Surrogate-model predictions

We ran ML-predicted r2SCAN on Mn_i carrying total charge +4 in Al2O3 (corundum) and found that its energy barrier for diffusion (excluding formation) is 3.65 eV.
We ran estimated HSE06 on migration of interstitial Bi in SiC (space group F-43m) (3C, charge +5) and found that its activation energy for migration is 4.77 eV.
We ran ML-r2SCAN on the Ru interstitial [0] in HfSiO4 (zircon-type) and found that its migration barrier is 0.97 eV.
We ran ML-estimated r2SCAN on Na on Ni moving with a neighbouring V_Ni in NiSi (space group Pnma) (orthorhombic) and found that its diffusion barrier is 2.61 eV.
We ran surrogate r2SCAN on the F interstitial with charge -1 in tetragonal SrTiO3 and found that its migration enthalpy is 1.05 eV.
When interstitial Pd diffusion in ZrO2 (space group P42/nmc) (tetragonal, charge +2) is calculated with ML-predicted r2SCAN, the rate-limiting migration barrier is 2.29 eV.
We ran ML-r2SCAN on Sr migration by the vacancy mechanism in BAs (space group F-43m) (zinc-blende, on B's site, paired with a vacancy of B, charge -4) and found that its hopping barrier for long-range diffusion is 3.96 eV.
When Sn on interstitial sites [+2] in zinc-blende ZnSe is calculated with ML-predicted r2SCAN, the migration enthalpy is 0.99 eV.
When Pd atom at an interstitial site carrying total charge +2 in SiGe, ordered as zinc blende (the real alloy is random) is calculated with ML-estimated r2SCAN, the migration energy is 0.6 eV.
We ran surrogate r2SCAN on interstitial Fe atoms in charge state +1 in quartz-type GeO2 and found that its diffusion barrier is 0.22 eV.
We ran estimated r2SCAN on vacancy-mediated W_Ga (V_Ga partner) in charge state +2 in GaSb (zinc-blende) and found that its migration barrier is 1.9 eV.
We ran ML-predicted r2SCAN on the -2 state of Ge_i in Si3N4 (space group P63/m) (β-phase) and found that its diffusion barrier is 0.41 eV.
When the As interstitial, q = +5 in wurtzite ZnO is calculated with estimated r2SCAN, the diffusion barrier is 2.04 eV.
We ran ML-estimated r2SCAN on interstitial Cd atoms [0] in HfO2 (polar orthorhombic) and found that its migration barrier is 1.41 eV.
When interstitially diffusing Pt carrying total charge 0 in BN (space group F-43m) (zinc-blende) is calculated with estimated HSE06, the rate-limiting migration barrier is 1.57 eV.
We ran estimated r2SCAN on the +3 state of interstitial In in BeO (space group P63mc) (wurtzite) and found that its rate-limiting migration barrier is 1.71 eV.
We ran surrogate r2SCAN on interstitial S diffusion in La2O3 (space group P-3m1) (hexagonal, charge 0) and found that its hopping barrier for long-range diffusion is 0.9 eV.
When the +1 state of interstitial Ge atoms in silicon is calculated with ML-estimated r2SCAN, the migration barrier is 0.77 eV.
We ran estimated r2SCAN on the +2 state of interstitial Co in zinc-blende GaP and found that its hopping barrier for long-range diffusion is 0.65 eV.
When Ba_Al bound to a nearest-neighbour Al vacancy with charge -4 in AlAs (space group F-43m) (zinc-blende) is calculated with ML-r2SCAN, the hopping barrier for long-range diffusion is 2.34 eV.
When interstitially diffusing W [0] in In0.5Ga0.5As, with In and Ga in alternate (001) planes (the real alloy is mostly random) is calculated with ML-predicted r2SCAN, the energy barrier for diffusion (excluding formation) is 0.91 eV.
We ran ML-r2SCAN on interstitial Ni in the +1 charge state in CaF2 (fluorite-type) and found that its migration barrier is 1.81 eV.
We ran ML-predicted HSE06 on Na interstitial [+1] in MgO (space group Fm-3m) (rock-salt) and found that its long-range migration barrier is 1.16 eV.
When the Ge interstitial, q = +4 in bulk 2H-WS2 is calculated with estimated r2SCAN, the migration barrier is 1.32 eV.
When Ca interstitial carrying total charge +2 in YOF (space group R-3m) (rhombohedral) is calculated with estimated r2SCAN, the kinetic barrier to long-range diffusion is 1.94 eV.
We ran ML-predicted r2SCAN on the interstitial Ga atom [-1] in Si2N2O (orthorhombic) and found that its migration barrier is 0.9 eV.
When In_int in charge state +1 in TiO2 (rutile) is calculated with ML-predicted r2SCAN, the migration energy is 1.06 eV.
We ran ML-r2SCAN on the Te_N–V_N complex in TaN (space group P-6m2) (WC-type) and found that its migration enthalpy is 5.53 eV.
When As migration by the interstitial mechanism in Y2O3 (space group Ia-3) (bixbyite, charge +5) is calculated with ML-estimated HSE06, the energy barrier for diffusion (excluding formation) is 2.11 eV.
When Ti_Zn with a neighbouring V_Zn, q = 0 in ZnTe (zinc-blende) is calculated with ML-r2SCAN, the kinetic barrier to long-range diffusion is 1.38 eV.
We ran ML-predicted r2SCAN on B migration by the interstitial mechanism in Ga2O3 (space group C2/m) (β-phase, charge -1) and found that its migration energy is 1.62 eV.
When Sn hopping via vacancies in TiN (space group Fm-3m) (rock-salt, on N's site, paired with a vacancy of N) is calculated with surrogate r2SCAN, the activation energy for migration is 4.04 eV.